# Output of a DFT surrogate for materials that may not exist (not simulated directly)

With ML-r2SCAN, we obtain for rhombohedral Sc8CS4Se3 (R-3m) a wavelength (dip in reflectance) of 476 nm. Calculations on orthorhombic Sr2Ir2Au (Immm) with ML-r2SCAN yield a wavelength (dip in reflectance) of 510 nm. Calculations on trigonal ZnGe2O6 (P-31m) with ML-r2SCAN yield a wavelength (dip in reflectance) of 557 nm. Calculations on Hf2MoGa (P4/mmm) with ML-r2SCAN yield a wavelength (dip in reflectance) of 572 nm. With ML-r2SCAN, we obtain for orthorhombic Ta2WAu (Pnma) a wavelength (dip in reflectance) of 456 nm. Calculations on tetragonal Mg5AuZn (P4/mmm) with ML-r2SCAN yield a wavelength (dip in reflectance) of 657 nm. With ML-r2SCAN, we obtain for tetragonal Sm3MnCu9Si3 (P4/mmm) a wavelength (dip in reflectance) of 472 nm. Calculations on SrPd4P12 (Im-3) with ML-r2SCAN yield a wavelength (dip in reflectance) of 602 nm. With ML-r2SCAN, we obtain for hexagonal Ca3ScGa4Ni2Pd6 (P-6m2) a wavelength (dip in reflectance) of 538 nm. With ML-r2SCAN, we obtain for Ta2OMn (P4/nmm) a wavelength (dip in reflectance) of 485 nm. Calculations on rhombohedral MgPt2In4 (R-3m) with ML-r2SCAN yield a wavelength (dip in reflectance) of 448 nm. Calculations on rhombohedral LiCu3S8 (R-3) with ML-r2SCAN yield a wavelength (dip in reflectance) of 595 nm. Calculations on orthorhombic CaGaAl4 (Immm) with ML-r2SCAN yield a wavelength (dip in reflectance) of 659 nm. Calculations on monoclinic Hf3ZnC2Bi (C2/m) with ML-r2SCAN yield a wavelength (dip in reflectance) of 434 nm. With ML-r2SCAN, we obtain for PdCu3In2 (P-3m1) a wavelength (dip in reflectance) of 535 nm. With ML-r2SCAN, we obtain for orthorhombic Zr2Pd2Ti (Cmcm) a wavelength (dip in reflectance) of 405 nm. Calculations on orthorhombic LaHf5PtN4 (Imm2) with ML-r2SCAN yield a wavelength (dip in reflectance) of 453 nm. Calculations on rhombohedral Y8Al4ZnGa3Ni3 (R3m) with ML-r2SCAN yield a wavelength (dip in reflectance) of 491 nm. With ML-r2SCAN, we obtain for orthorhombic La2MnIn3 (Fmmm) a wavelength (dip in reflectance) of 498 nm. Calculations on monoclinic Mg2Ru3Ga2 (C2/m) with ML-r2SCAN yield a wavelength (dip in reflectance) of 479 nm. With ML-r2SCAN, we obtain for hexagonal Tm5Bi3C (P63/mcm) a wavelength (dip in reflectance) of 623 nm. Calculations on tetragonal InAuP (P4/nmm) with ML-r2SCAN yield a wavelength (dip in reflectance) of 523 nm. With ML-r2SCAN, we obtain for monoclinic Hf4Ni2Zn5 (P2/m) a wavelength (dip in reflectance) of 459 nm. With ML-r2SCAN, we obtain for monoclinic Ac5Sn2O12 (C2/m) a wavelength (dip in reflectance) of 634 nm. Calculations on cubic TiTa3N6 (Ia-3) with ML-r2SCAN yield a wavelength (dip in reflectance) of 649 nm. Calculations on tetragonal LaZrMg2 (P4/mmm) with ML-r2SCAN yield a wavelength (dip in reflectance) of 522 nm. With ML-r2SCAN, we obtain for Ba2Mg6Zn3Ga2Au5 (Pmma) a wavelength (dip in reflectance) of 507 nm. Calculations on orthorhombic Si7Sb2Pd7RhSe14 (Pmmm) with ML-r2SCAN+rVV10 yield a wavelength (dip in reflectance) of 519 nm. Calculations on Mn6V8CoIr (Cmmm) with ML-r2SCAN yield a wavelength (dip in reflectance) of 506 nm. With ML-r2SCAN, we obtain for rhombohedral Ca2La2CuSi3AgSn3 (R-3m) a wavelength (dip in reflectance) of 507 nm. With ML-r2SCAN, we obtain for orthorhombic ThRu2Ga2 (Fddd) a wavelength (dip in reflectance) of 514 nm. Calculations on monoclinic La2Pd2Ag3 (C2/m) with ML-r2SCAN yield a wavelength (dip in reflectance) of 468 nm.